Surrogate-model predictions

compound & symmetry & case & functional & remark & result \\
\hline
4H-SiC & - & substitutional Sc on the Si sublattice beside Ga at a C site & ML-estimated HSE06 & - & energy released by the reaction Ga_C(+2) + Sc_Si(0) + h⁺ → Ga_C–Sc_Si(+3) 1.63 eV \\
o-HfO2 & Pca21 & Sr on Hf's site next to W on Hf's site & ML-HSE06 & shallow levels aren't counted & transition level above valence band (+2/0) 0.87 eV \\
diamond cubic Si & Fd-3m & Cu_i-F_i pair & ML-predicted HSE06 & - & binding energy associated with Cu_i(+1) + F_i(+1) → Cu_i–F_i(+2) -0.2 eV \\
beta-Ga2O3 & C2/m & F_i defect as a nearest neighbour of the Li interstitial & ML-predicted HSE06 & shallow levels aren't counted & energy of the +2/+1 transition above the valence band top 0.21 eV \\